Rough figures, taken from calculations and perturbed at random

Palladium interstitial migration in α-quartz silica (q = +1, unpaired electrons: 1) was studied in approximate HSE06, where its Em along [0 0 1] equals 0.18 eV.